Approximate values: calculated results with some random noise added.

Property: Eb (neutral pair from neutral constituents, > 0 is attractive); system: a pair made of oxygen at the sulfur position and nitrogen at the sulfur position in molybdenite (MoS2) (P6_3/mmc, hexagonal) (remark: N_S–O_S(0) has its parts in two layers); approximate HSE06 hybrid DFT value: 0.33 eV.
The entry for a vertical SnSe2/Bi2Te3 heterostructure of monolayers records the approximate r2SCAN+rVV10 with HSE06 band edges conduction band lineup (top layer measured from the bottom layer) as about 0.01 eV.
The table lists the approximate HSE06 hybrid DFT [0 0 1] migration barrier for tantalum hopping between interstitial positions in zircon-type HfSiO4 (q=+2, unpaired electrons: 1) as about 0.2 eV.
Estimated transition level ε(2+/3+) measured from the VBM for a pair made of zirconium at the silicon position and carbon at the oxygen position in α-quartz SiO2 (P3_221, trigonal) (remark: C_O–Zr_Si(+3) has rearranged away from the named sites; C_O–Zr_Si(+3) may not be converged; C_O–Zr_Si(+2) may not be converged) (approximate r2SCAN meta-GGA): about 0.15 eV.
The entry for F_i at the In0.5Al0.5P/In0.5Ga0.5P(001) heterointerface (1.55×10¹⁴/cm²) records the approximate HSE06 hybrid DFT impurity segregation energy (interface minus bulk In0.5Ga0.5P) as -0.74 eV.
[approximate r2SCAN meta-GGA] The impurity segregation energy (interface minus bulk GaAs) for Cu as an interstitial at the interface of GaAs on Ge(001) (0.78×10¹⁴ per cm²) (remark: another sort of site lies lower) is about -0.39 eV.
Q: What is the approximate r2SCAN meta-GGA E_rel (lowest found at r = 5.68 Å, q = +2, zero at the nearest pair) for Bi on Ge's site next to P on Ge's site in diamond-cubic Ge (Fd-3m)? A: about -0.18 eV.
For a system consisting of Ge in place of Ga or In at the interface of In0.5Ga0.5As on InP(001) (1.43×10¹⁴ per cm²), the approximate HSE06 hybrid DFT impurity segregation energy (interface minus bulk InP) is about -0.24 eV.
In this work, the conduction band lineup (second layer measured from the first layer) for InAs/CdSe on CdSe(110) (remark: this method failed a lab check: barrier for electrons) at the approximate HSE06 with spin–orbit coupling level is 0.22 eV.
Here the Eb ((Be_B–V_B)²⁻ from Be_B⁻ + V_B⁻, > 0 is attractive) for a pair made of a boron vacancy and beryllium at the boron position in BN (F-43m, cubic) (remark: Be_B–v_B can rearrange into a lower defect) is given by approximate PBE0 as -0.60 eV.
[approximate r2SCAN+rVV10 with HSE06 band edges] The valence band lineup (film measured from the substrate) for La2O2S(0001) (P-3m1) on Ta3N5(001) (Cmcm) is about -0.71 eV.
We consider an interstitial Li atom at the GaP-on-Si(001) interface (1.69×10¹⁴/cm²), for which the approximate r2SCAN meta-GGA interfacial interstitial energy relative to the main interface site is about 0.01 eV.
The approximate HSE06 hybrid DFT number for the transition level ε(-/0) measured down from the CBM of a pair made of scandium at the zirconium position and magnesium at the zirconium position in m-ZrO2 (remark: the host may rearrange around Mg_Zr–Sc_Zr(0)) is about 3.78 eV.
Checked the approximate r2SCAN+rVV10 work of separation for ThIr5(0001) (P6/mmm)/Sr2Ge(100) (Pnma) (remark: this method failed a lab check: work of separation) and got about 3.39 J/m^2.
As for a pair made of zinc at the tin position and nitrogen at the oxygen position in rutile SnO2, the transition level ε(2-/0) measured from the VBM with approximate HSE06 hybrid DFT comes out at 2.51 eV.
Applied to the LaSi2/BeTe(001) metal-semiconductor junction (remark: this method failed a lab check: a barrier's change between two contacts on one III–V crystal; this method failed a lab check: a barrier's change between two nitrides or other such compounds on Si or Ge), approximate r2SCAN with HSE06 band edges gives the n-type Schottky barrier as 1.0 eV.
Property: conduction band lineup (film measured from the substrate); system: LiNbO3(11-20) (R3c) on Ba2ZrS4(101) (I4/mmm); approximate r2SCAN+rVV10 with HSE06 band edges value: 1.12 eV.
The approximate r2SCAN meta-GGA value of the band offset shift (Al0.5Ga0.5As − GaAs) for Sc in place of Al or Ga at the interface of Al0.5Ga0.5As on GaAs(001) (0.78×10¹⁴ per cm²) is 0.00 eV.
